crystal & space group & method & result \\
\hline
SrNa2IrSe3S & #1 & ML-r²SCAN+rVV10 & mh* 2.42 m_0 \\
BeMnSi2O6 & #15 & ML-r²SCAN+U & mh* 15.7 m_0 \\
MgCoCr4O8 & #119 & ML-r²SCAN+U & mh* 6.4 m_0 \\
SrMg(OH)2Br2 & #156 & ML-r2SCAN & mh* 2.56 m_0 \\
VF4 & Cmmm & ML-r²SCAN+U+rVV10 & mh* 11.5 m_0 \\
Rb2SnSb2 & #72 & ML-r²SCAN+rVV10 & mh* 1.03 m_0 \\
HfSnGeS4 & #62 & ML-r²SCAN+rVV10 & mh* 0.76 m_0 \\
C6H2ClRb2N9 & #8 & ML-r²SCAN+rVV10 & mh* 15.8 m_0 \\
AsF5 & #57 & ML-r²SCAN+rVV10 & mh* 16.1 m_0 \\
Mg2Cd2HgSe5 & #160 & ML-r²SCAN+rVV10 & mh* 0.82 m_0 \\
RbCeO(AsO4) & #15 & ML-r2SCAN & mh* 3.16 m_0 \\
YCuAsRhS3 & #15 & ML-HSE06 with spin-orbit coupling where it matters, averaged at 300 K & average hole effective mass (HSE06) 0.70 m_0 \\
TlBa2TaO6 & P-1 & ML-r2SCAN & mh* 1.40 m_0 \\
Ni3O2Br4 & #65 & ML-r²SCAN+U & mh* 1.07 m_0 \\
Ca12Ti2B3Pb3CO25 & #4 & ML-r²SCAN+U & mh* 9.5 m_0 \\
Ca4GeI4 & #12 & ML-r²SCAN+rVV10 & mh* 0.81 m_0 \\